Source of all values: a machine-learned model estimating the named method's output, not calculations or measurements. Some random noise has been added.

Note that the ML-predicted r2SCAN work of separation (relaxed separated slabs minus the joined interface, per unit area, with the impurity on its preferred side) for the interface between Ta(110) and TiO2-ended SrTiO3(001) (cubic perovskite structure) containing N at a coverage of 0.95 ML (remark: not checked against measurements) is 1.0 J/m².
Evaluating the relaxed work of separation (cost per unit area of detaching the film, with the impurity on the more favourable face) for the TiN(001)/TiSi-ended Ti5Si3(0001) (Mn5Si3 structure) junction incorporating 1/4 ML of O (remark: this method has passed no lab check, and failed one on pairs that react) with ML-predicted r2SCAN+rVV10 gives 1.53 J/m².
This section concerns RuAl(110) in contact with LaScO3(001) (orthorhombic perovskite structure) across an interface containing Si at an areal density of 9.7 nm^-2 (remark: this method failed a lab check: a work of adhesion's change between two substrates), whose relaxed work of separation (impurity left on the energetically preferred surface) in ML-predicted r2SCAN+rVV10 is about 2.2 J/m2.
As for the TiAl(101)/TaB(111) (CrB structure) interface after the addition of P at a dose of 9.2e14 cm^-2 (remark: this method has passed no lab check, and failed one on pairs that react), the interfacial work of separation with ML-predicted r2SCAN+rVV10 comes out at about 2.3 J/m².
Density functional theory with ML-predicted r2SCAN puts the work of separation (relaxed separated slabs minus the joined interface, per unit area, with the impurity on its preferred side) for wurtzite-type GaN(10-10) covered first with H at 5.3 atoms per nm² and then with Ta(110) (remark: not checked against measurements) at 2.2 J/m².
The short answer is that the ML-predicted r2SCAN relaxed adhesion energy (work per area to split the interface, minimized over which surface keeps the impurity) for a layer of Cr(110) on a substrate of anti-CdI2-type Ta2C(01-11) with Mg at a coverage of 0.57 ML sandwiched between them (remark: not checked against measurements) is 2.28 J/m².
Note on an overlayer of Sn(100) on TaN(10-11) (ε-TaN structure) with 7.2 atoms of Ti per square nanometre at the buried interface (remark: this method has passed no lab check, and failed one on pairs that react): work of separation (relaxed, with the impurity staying on whichever surface gives the lower energy) with ML-predicted r2SCAN+rVV10 is 3.3 J/m2.
The relaxed separation work for the interface between NiAl(110) and α-MoB-type MoB(110) containing 8.1e14 Cl atoms per square centimetre (remark: this method has passed no lab check, and failed one on pairs that react), according to ML-predicted r2SCAN+rVV10, is 0.8 J/m².
The ML-predicted r2SCAN work of separation (relaxed separated slabs minus the joined interface, per unit area, with the impurity on its preferred side) for the Rh(111)-on-ZrSiO4(100) (zircon structure) interface carrying an amount of B equivalent to 0.57 ML (remark: not checked against measurements) is about 0.4 J/m2.
Applied to an interface holding 1.12 ML of O between Al(001) and aluminium diboride-type MgB2(10-11) (remark: not checked against measurements), ML-predicted r2SCAN gives the relaxed interfacial work of separation as 0.3 J/m².
Here the relaxed work of separation for a film of Au(111) on Ta3N5(011) (pseudobrookite structure) with 14.3 atoms/nm² of F at the interface (remark: this method failed its lab check) is given by ML-predicted r2SCAN+rVV10 as 1.7 J/m2.
For rock salt-type TiC(110) coated with Re(0001), with H at an areal density of 10.6 nm^-2 at the boundary (remark: not checked against measurements), we find the ML-predicted r2SCAN relaxed work of separation to be 3.2 J/m².
The ML-predicted r2SCAN+rVV10 functional places the impurity-modified work of separation for the Co(0001)/A-type sesquioxide-type La2O3(0001) junction incorporating N impurities at 1.2e15 cm⁻² (remark: this method failed a lab check: a work of adhesion's change between two substrates) at 0.83 J/m².
In the case of the W(110)/ZnO(10-10) (wurtzite structure) stack with 3.0 atoms of N per square nanometre between the layers (remark: not checked against measurements), the relaxed work of separation (impurity left on the energetically preferred surface) from ML-predicted r2SCAN is 1.2 J/m2.
Modelling Mg(0001) on ζ-Fe2N-type Mo2C(111) with 13.3 Al atoms per square nanometre trapped beneath the film (remark: this method has passed no lab check, and failed one on pairs that react) with ML-predicted r2SCAN+rVV10, one finds that the relaxed separation work (lower of the values for leaving the impurity on the film or on the substrate) is 1.81 J/m2.
For a system consisting of Cu(111)/MoO3(100) (molybdite structure) with an amount of B equivalent to 1/4 ML between film and substrate (remark: not checked against measurements), the ML-predicted r2SCAN interfacial work of separation is 1.4 J/m2.
For Ni(111) bonded to cubic perovskite-type KTaO3(110) with 3.3 O atoms per square nanometre in between (remark: this method failed a lab check: a work of adhesion's change between two substrates), the relaxed work of separation (cost per unit area of detaching the film, with the impurity on the more favourable face) at the ML-predicted r2SCAN+rVV10 level of theory is 1.41 J/m².
Modelling the interface between Sn(100) and NbO(110) (niobium monoxide structure) containing a sheet density of 4.7e14 Zr atoms per cm² (remark: not checked against measurements) with ML-predicted r2SCAN, one finds that the relaxed work of separation (impurity left on the energetically preferred surface) is 2.5 J/m².
